Machine-learning estimates.

Formula & Functional & Remark & Conduction-band offset (In₀.₁₂₅Al₀.₈₇₅As₀.₂₅Sb₀.₇₅ minus InP) [eV] \\
\hline
InP/In₀.₁₂₅Al₀.₈₇₅As₀.₂₅Sb₀.₇₅ heterojunction, (001) orientation, at the in-plane lattice constant of InP & ML-HSE06 with spin–orbit coupling & this method failed a lab check & 0.60 \\